Task: estimate the ML-r²SCAN+rVV10 result for amorphous indium silicon tin oxide (In₀.₆₈Si₀.₁₉Sn₀.₁₃O₁.₆₆) (remark: a learned potential made the glass).
Answer: density 6.03 g/cm^3

Task: estimate the ML-r²SCAN+rVV10 result for amorphous phosphorus tin aluminum oxide (P₀.₆₇Sn₀.₂₃Al₀.₁O₂.₂₈₅) (remark: a learned potential made the glass).
Answer: density 3.32 g/cm^3